At the ML-r²SCAN+rVV10 with HSE06 band edges level, the IrO₂(110)/1L-SnO junction (remark: this method failed a lab check) shows an electron barrier of 2.2 eV.

At the ML-DFT-HSE06 level, Cs₂PdAs₂ (space group Cmcm) shows a predicted band gap of 1.6 eV.